# Properties predicted by machine learning for possibly hypothetical materials (not simulated directly)

When monoclinic BaMg₃GeN₄ (Cm, monoclinic) is calculated with ML-DFT-r2SCAN, the static dielectric constant ε_0 is 16.
We ran ML-r2SCAN+rVV10 on a neutral Ru vacancy in Ru3Te5 (Pmn21) (Ru-rich) and found that its ΔE_f is 0.5 eV.
When non-crystalline indium-germanium-sulfur (6 at.% In, 62 at.% Ge and 32 at.% S) is calculated with ML-r2SCAN with HSE06's shift (remark: a learned potential made the glass; this method failed a lab check), the predicted optical band gap (Tauc) is 0.5 eV.
When monoclinic sodium palladium oxide Na₂PdO₂ (C2/m, monoclinic) is calculated with ML-DFT-r2SCAN, the effective mass of holes is 4 m_e.
When the (001) surface plane of monoclinic Zr₂Ta₃Nb₆Cr intermetallic (C2/m, monoclinic) is calculated with ML-DFT-r2SCAN, the surface energy γ is 2.1 J/m2.
When orthorhombic gallium yttrium nitride Ga₂YN₃ (Imm2, orthorhombic) is calculated with ML-DFT-r2SCAN, the static dielectric constant ε_0 is 14.
We ran ML-RPBE on the (10-10) surface plane of hexagonal calcium palladium phosphide Ca₂Pd₆P₃ (P-62m, hexagonal) and found that its DFT-RPBE adsorption energy E_ads of C is 3.2 eV.
When a Mg-on-O substitution (Mg_O) in orthorhombic lithium ozonide (LiO₃) (Imm2, orthorhombic) is calculated with ML-DFT-HSE06 (remark: further charges may be stable), the (0/−1) thermodynamic transition level above the valence band edge is 2.8 eV.